Output of a DFT surrogate for materials that may not exist (not simulated directly).

film of AlRh on a-HfO<sub>2</sub> / ML-r²SCAN (remark: a learned potential made the glass) / unrelaxed work of separation 2.0 J/m²
film of crystalline InZrN<sub>2</sub> on a-HfO<sub>2</sub> / ML-r²SCAN (remark: a learned potential made the glass) / unrelaxed work of separation 1.8 J/m²
largely disordered BaW on amorphous HfO2 / ML-r²SCAN (remark: a learned potential made the glass) / unrelaxed work of separation 2.7 J/m²
Ru3Ta on amorphous HfSiO4 with 7 O/nm² between them / ML-r²SCAN (remark: a learned potential made the glass) / unrelaxed work of separation 1.4 J/m²
crystalline RhW on amorphous ZrO2 / ML-r²SCAN (remark: a learned potential made the glass) / unrelaxed work of separation 2.9 J/m²
film of largely disordered Cu on a-HfSiO<sub>4</sub>, with 2 interfacial O atoms per nm² / ML-r²SCAN (remark: a learned potential made the glass) / unrelaxed work of separation 1.2 J/m²
film of BaOs on a-ZrO<sub>2</sub> / ML-r²SCAN (remark: a learned potential made the glass) / unrelaxed work of separation 2.3 J/m²
film of Ni<sub>3</sub>Cr on a-Al<sub>2</sub>O<sub>3</sub> / ML-r²SCAN (remark: a learned potential made the glass) / unrelaxed work of separation 1.6 J/m²
film of crystalline AlMo on a-SiO<sub>2</sub> / ML-r²SCAN (remark: a learned potential made the glass) / unrelaxed work of separation 1.2 J/m²
Ti3Cu on amorphous SiO2 / ML-r²SCAN (remark: a learned potential made the glass) / unrelaxed work of separation 2.7 J/m²
film of crystalline Ni<sub>3</sub>Ru on a-ZrO<sub>2</sub> / ML-r²SCAN (remark: a learned potential made the glass) / unrelaxed work of separation 1.6 J/m²
film of Ga<sub>3</sub>Mo on a-HfSiO<sub>4</sub> / ML-r²SCAN (remark: a learned potential made the glass) / unrelaxed work of separation 0.4 J/m²
film of Zr<sub>3</sub>Sc on a-Al<sub>2</sub>O<sub>3</sub> / ML-r²SCAN (remark: a learned potential made the glass) / unrelaxed work of separation 3.9 J/m²
film of crystalline Ta<sub>3</sub>ScC<sub>4</sub> on a-HfO<sub>2</sub> / ML-r²SCAN (remark: a learned potential made the glass) / unrelaxed work of separation 2.0 J/m²
film of CoSb on a-HfO<sub>2</sub>, with 4.5 interfacial O atoms per nm² / ML-r²SCAN (remark: a learned potential made the glass) / unrelaxed work of separation 1.8 J/m²
Al3Tl on amorphous HfO2 / ML-r²SCAN (remark: a learned potential made the glass) / unrelaxed work of separation 1.5 J/m²
film of crystalline RuC on a-HfSiO<sub>4</sub> / ML-r²SCAN (remark: a learned potential made the glass) / unrelaxed work of separation 1.0 J/m²
film of W<sub>3</sub>Ti on a-SiO<sub>2</sub> / ML-r²SCAN (remark: a learned potential made the glass) / unrelaxed work of separation 2.5 J/m²
film of Be<sub>3</sub>Zn on a-Al<sub>2</sub>O<sub>3</sub> / ML-r²SCAN (remark: a learned potential made the glass) / unrelaxed work of separation 2.3 J/m²
film of crystalline BeWN<sub>2</sub> on a-HfO<sub>2</sub> / ML-r²SCAN (remark: a learned potential made the glass) / unrelaxed work of separation 2.7 J/m²
film of largely disordered Co<sub>3</sub>Hf on a-HfO<sub>2</sub> / ML-r²SCAN (remark: a learned potential made the glass) / unrelaxed work of separation 3.5 J/m²
film of InOs on a-HfO<sub>2</sub> / ML-r²SCAN (remark: a learned potential made the glass) / unrelaxed work of separation 0.5 J/m²
Mg3Pt on amorphous HfO2 / ML-r²SCAN (remark: a learned potential made the glass) / unrelaxed work of separation 2.0 J/m²
film of largely disordered Ca on a-Al<sub>2</sub>O<sub>3</sub>, with 7 interfacial O atoms per nm² / ML-r²SCAN (remark: a learned potential made the glass) / unrelaxed work of separation 2.5 J/m²
Mn3Co on amorphous HfO2 with 7 O/nm² between them / ML-r²SCAN (remark: a learned potential made the glass) / unrelaxed work of separation 2.8 J/m²
film of largely disordered Lu<sub>3</sub>Al on a-HfSiO<sub>4</sub> / ML-r²SCAN (remark: a learned potential made the glass) / unrelaxed work of separation 3.8 J/m²
film of Zr<sub>3</sub>Sc on a-SiO<sub>2</sub> / ML-r²SCAN (remark: a learned potential made the glass) / unrelaxed work of separation 3.4 J/m²
crystalline NbTc on amorphous Al2O3 with 7 O/nm² between them / ML-r²SCAN (remark: a learned potential made the glass) / unrelaxed work of separation 2.2 J/m²
film of crystalline Lu<sub>3</sub>ZrN<sub>4</sub> on a-ZrO<sub>2</sub> / ML-r²SCAN (remark: a learned potential made the glass) / unrelaxed work of separation 2.8 J/m²
film of PtMg on a-SiO<sub>2</sub> / ML-r²SCAN (remark: a learned potential made the glass) / unrelaxed work of separation 1.3 J/m²
film of crystalline AuIr on a-SiO<sub>2</sub> / ML-r²SCAN (remark: a learned potential made the glass) / unrelaxed work of separation 0.3 J/m²
Ni3Zr on amorphous ZrO2 with 7 O/nm² between them / ML-r²SCAN (remark: a learned potential made the glass) / unrelaxed work of separation 3.5 J/m²